Estimates for ideal, clean interfaces

[estimated r2SCAN+rVV10] Ru(0001) on top of HfIr3(100): W_sep = 5.5 J/m²
[estimated r2SCAN+rVV10] ZrS3(001) on top of Sb2Te3(0001): W_sep = 0.3 J/m²
[estimated r2SCAN+rVV10] P63/mmc AuSn(10-10) on Cmc21 BaZnF4(010) (remark: this method failed a lab check: work of separation): W_sep = 0.4 J/m²
[estimated r2SCAN+rVV10] LaMg2(111) on top of HfSi2(010): W_sep = 2.7 J/m²
[estimated r2SCAN+rVV10] YZn(110) on top of BaCl2(001) (remark: this method failed a lab check: work of separation): W_sep = 0.7 J/m²
[estimated r2SCAN+rVV10] P-6m2 TaN(10-11) on Pbcn FeAl3Si2(100): W_sep = 3.3 J/m²
[estimated r2SCAN+rVV10] BaCO3(001) on top of cubic GaN(111)B: W_sep = 1.2 J/m²
[estimated r2SCAN+rVV10] Ir(111) on top of RbI(110) (remark: this method failed a lab check: work of separation): W_sep = 0.7 J/m²
[estimated r2SCAN+rVV10] ZrRh3(111) on top of Al(111): W_sep = 4.8 J/m²
[estimated r2SCAN+rVV10] Fm-3m LaBi(100) on Pbcn AlTaO4(010) (remark: this method failed a lab check: work of separation): W_sep = 1.6 J/m²
[estimated r2SCAN+rVV10] ScS(100) on top of NaBr(100) (remark: this method failed a lab check: work of separation): W_sep = 0.2 J/m²
[estimated r2SCAN+rVV10] I4/mmm NbPd3(101) on P-3m1 Sc2C(01-11): W_sep = 3.2 J/m²
[estimated r2SCAN+rVV10] Ir4Si5(10-1) on top of Nb2B3(010): W_sep = 3.8 J/m²
[estimated r2SCAN+rVV10] I4/mmm In(001) on P6/mmm NbAu2(10-11): W_sep = 2.2 J/m²
[estimated r2SCAN+rVV10] Pt2Si(112) on top of WO3(001) (remark: this method failed a lab check: work of separation): W_sep = 0.7 J/m²
[estimated r2SCAN+rVV10] InAs(110) on top of Ca2Si(011): W_sep = 1.3 J/m²
[estimated r2SCAN+rVV10] Bi(0001)/ZrSi2(001) (remark: this method has passed no lab check, and failed one on pairs that react): W_sep = 0.8 J/m²
[estimated r2SCAN+rVV10] SrPd5(11-21) on top of CoSn2(110): W_sep = 2.5 J/m²
[estimated r2SCAN+rVV10] Rh(111) on top of Rb2TeCl6(111) (remark: this method failed a lab check: work of separation): W_sep = 0.6 J/m²
[estimated r2SCAN+rVV10] NdNbO4(010) on top of TlSe(100): W_sep = 0.5 J/m²
[estimated r2SCAN+rVV10] Ti2N(110) on top of KPrS2(0001) (remark: this method failed a lab check: work of separation): W_sep = 0.8 J/m²
[estimated r2SCAN+rVV10] P-3m1 NiTe2(0001) on I4/mmm MoSi2(101): W_sep = 1.2 J/m²
[estimated r2SCAN+rVV10] Th(100) on top of SiO2(100) [I-42d] (remark: this method failed a lab check: work of separation): W_sep = 2.6 J/m²
[estimated r2SCAN+rVV10] R-3m RbSmO2(10-11) on Cmce P(010): W_sep = 0.3 J/m²